These calculated values have been blurred a little, so none is exact.

The table lists the approximate r2SCAN Em in the (0 1 0) plane (upper bound) for migration of the Mn interstitial in monoclinic ordered Hf0.5Zr0.5O2 (No. 7, ordered ferroelectric, charge state 0, unpaired electrons: 1) (remark: If the spin changes on the way, to 3 unpaired electrons, the barrier in r2SCAN could be as low as 1.76 eV; If the spin changes on the way, to 3 unpaired electrons, the barrier in HSE06 could be as low as 1.50 eV) as 2.4 eV.
Next is Ta migration by the interstitial mechanism in SnO2 (P42/mnm, rutile, charge +3) (remark: At the lowest form or the saddle a carrier is only weakly bound, and spreads over much of the supercell), where approximate r2SCAN puts the migration barrier ΔEm in all three dimensions (upper limit) at about 1.62 eV.
Based on approximate r2SCAN, the migration barrier ΔEm in all three dimensions (upper limit) for migration of the Co interstitial in monoclinic Ga2O3 (gallia) (No. 12, β-phase, charge state +3) (remark: r2SCAN's barrier changed by -0.31 eV from the smaller supercell to the larger, so it may not be converged in the cell's size; At the highest saddle the closed shell isn't the lowest electronic state; If the spin changes on the way, to 4 unpaired electrons, the barrier in r2SCAN in the smaller cell could be as low as 1.05 eV; In r2SCAN, in the smaller cell, this record's own spin lies at only 0.96 eV at the highest saddle of the path with 4 unpaired electrons; If the spin changes on the way, to 2 unpaired electrons, the barrier in r2SCAN could be as low as 0.83 eV; If the spin changes on the way, to 2 unpaired electrons, the barrier in HSE06 could be as low as 0.78 eV; In r2SCAN, in the smaller cell, this record's own spin lies at only 0.80 eV at the highest saddle of the path with 2 unpaired electrons) is estimated at 3.19 eV.
For migration of the Ti interstitial in monoclinic ordered Hf0.5Zr0.5O2 (No. 7, ordered ferroelectric, charge state +4) (remark: The lowest form's or the saddle's largest moves, in the smaller cell and then in HSE06, add up to over 0.8 Å, so HSE06's value is less sure), the Em in the (0 1 0) plane (upper bound) expected from approximate r2SCAN is about 3.0 eV.
Q: What is the approximate r2SCAN migration barrier ΔEm in all three dimensions (upper limit) for In migration by the interstitial mechanism in La2O3 (P-3m1, hexagonal, charge +1)? A: 1.9 eV.
Next is migration of the In interstitial in rhombohedral YOF (yttrium oxide fluoride) (No. 166, rhombohedral, charge state +3) (remark: r2SCAN's barrier changed by +0.36 eV from the smaller supercell to the larger, so it may not be converged in the cell's size; In r2SCAN the search met a form with two or more host atoms on other elements' sites, 3.2 eV under the path's top; The lowest form's or the saddle's largest moves, in the smaller cell and then in HSE06, add up to over 0.8 Å, so HSE06's value is less sure), where approximate r2SCAN puts the migration barrier ΔEm in all three dimensions (upper limit) at 4.1 eV.
